Output of a DFT surrogate for known or invented materials.

compound, symmetry, method, result
Li₆Ca₂Mn₂GaBN₈, #148, ML-DFT (r2SCAN), electronic permittivity 6.25
PtS2, R-3m, "ML-HSE06, on the structure from r2SCAN+D4", electronic permittivity in HSE06 10.2